Neural-network predictions for known or invented materials (not calculations).

[ML-r²SCAN] Co2Ti6N in No. 14: ħω_p = 1.6 eV
[ML-r²SCAN] SnAsO4F in No. 62 (remark: without LO-TO splitting): ω_max(Γ) = 981 cm⁻¹
[ML-r²SCAN] Lu3Si6N11 in P4bm: bulk elastic modulus = 160 GPa
[ML-r2SCAN and r2SCAN+rVV10] ZnCd4As4S9 in C2/c: electronic contribution to the dielectric constant = 6.7
[ML-r2SCAN+rVV10 with HSE06 band edges] hexagonal ZnS(10-10)/Sr3SiO5(101): barrier height for holes going from ZnS to Sr3SiO5 = 0.7 eV
[ML-r2SCAN+rVV10] germanium-antimony-selenium glass (24 at.% Ge, 13 at.% Sb and 63 at.% Se) (remark: a learned potential made the glass): E = 17 GPa
[ML-r²SCAN] Ti2YSi3 in No. 1: bulk elastic modulus = 125 GPa
[ML-r²SCAN] C34H28O16 (111) in No. 2, from the bulk band edges: IP = 5.9 eV
[ML-r²SCAN] CaZr4As6O24 (10-14) in No. 148, from the bulk band edges: IP = 7.7 eV
[ML-r2SCAN+rVV10] I41/amd Sn(110) on Pca21 Bi2MoO6(100) (remark: this method failed a lab check): work per unit area to separate the interface into two free surfaces = 0.7 J m⁻²
[ML-HSE06] NiMgPr2O6 in No. 148: electronic contribution to the dielectric constant = 5.4
[ML-r²SCAN] Mo8P5 contact on diamond(110): interfacial energy = 4.1 J m⁻²
[ML-r²SCAN] Al4Ag7Mg (01-11) in No. 164: work function = 4.3 eV
[ML-r2SCAN with HSE06's shift] silicon-tellurium-selenium glass (14 at.% Si, 67 at.% Te and 19 at.% Se) (remark: a learned potential made the glass; this method failed a lab check): predicted E_Tauc = 0.7 eV
[ML-RPBE] MgTe3O10 (001) in No. 115: E_ads(H) from RPBE = -1.3 eV
[ML-r2SCAN+rVV10 with HSE06 band edges] P4/nmm BiOBr(001) on I41/amd BaCu2O2(001): barrier height for holes going from BiOBr to BaCu2O2 = -2.6 eV
[ML-HSE06 on a learned potential's paths] GaTi6VO16 in Pm, Ga migration by the vacancy mechanism, charge: 2, path: the easiest: migration energy ΔEm = 1.6 eV
[ML-r²SCAN] Ba7Ti6O18 in R3, (10-17) surface: E_surf = 0.9 J m⁻²
[ML-r²SCAN] indium in silver at 800 K: Gibbs energy of GB segregation = -0.1 eV
[ML-r2SCAN+rVV10] F-43m GaP(110) on I41/a CaMoO4(001), fit 2 (remark: this method failed a lab check): work per unit area to separate the interface into two free surfaces = 0.5 J m⁻²
[ML-r²SCAN] calcium silicon nitride (CaSiN2) in No. 33: mean κ_lat at room temperature with no phonon–isotope scattering (r2SCAN phonon BTE) = 9 W m⁻¹ K⁻¹
[ML-r2SCAN with HSE06's shift] amorphous Ge16Te51Se33 (remark: a learned potential made the glass; this method failed a lab check): predicted E_Tauc = 0.9 eV
[ML-RPBE] PdEuSi (100) in No. 198: E_ads(H) from RPBE = -0.3 eV
[ML-DD-RSH-CAM] Bi3Te4O10Cl5 in C2/m, La on Bi's site (remark: further charges may be stable): E(0/−1) - E_VBM = 3.9 eV
[ML-r2SCAN+rVV10] OsPbLi2Cl8 (100) in No. 2: IP = 6.4 eV
[ML-r²SCAN] TiOs on Si(111): interfacial energy = 1.1 J m⁻²
[ML-r²SCAN] Te8As7PSe4 in P21/c: mean κ_lat at room temperature with no phonon–isotope scattering (r2SCAN phonon BTE) = 0.6 W m⁻¹ K⁻¹
[ML-r2SCAN+rVV10 with HSE06 band edges] Fm-3m Au(100) on R-3m LaCuO2(01-12), fit 2 (remark: this method failed a lab check): n-type Schottky barrier = 2.2 eV
[ML-r2SCAN+rVV10 with HSE06 band edges] RuS2(100)/CaZrO3(010): barrier height for holes going from RuS2 to CaZrO3 = 1.2 eV
[ML-r2SCAN with HSE06 band edges] HfRh3 contact on diamond(110) (remark: this method failed a lab check): n-type Schottky barrier = 4.3 eV
[ML-r2SCAN and r2SCAN+rVV10] Hg(H2SrO4)2·2H2O in P21/c: ε(0) = 8
[ML-RPBE] V2NbYCaAs (0001) in No. 166: E_ads(H) from RPBE = -0.6 eV